crystal & symmetry & system & theory & remark & result \\
\hline
wurtz-kesterite copper zinc silicon sulfide & - & Co on the Zn site (Co$_{\mathrm{Zn}}$) & ML-DD-RSH-CAM & further charges may be stable & E(-/0) - E$_{VBM}$ 2.87 eV \\
Y$_{3}$In$_{2}$La$_{3}$O$_{12}$ & Ia-3d, no. 230 & - & ML-r2SCANh & - & static dielectric constant 16.7 \\